Estimates, from a fitted model

For each compound: ML-estimated coefficient of thermal conductivity [W/(m K)]; ML-estimated melting point [K]; ML-estimated Debye temperature θ_D [K]; ML-estimated bulk modulus [GPa]
Zn2Ge [Fm-3m, #225] is 26 795 313 72
SrIr(GeO3)3 is 2.4 1534 356 93
NaAs7S11 is 1.1 625 214 18.6
MnGa2Al is 17 975 384 93
Rb9Mg2Sn6H25 is 1.0 642 224 15.8
MgP2Ge is 21 1318 400 71
ZrIrAs is 5.4 2104 316 192
BeSnAs2 is 11 1218 347 70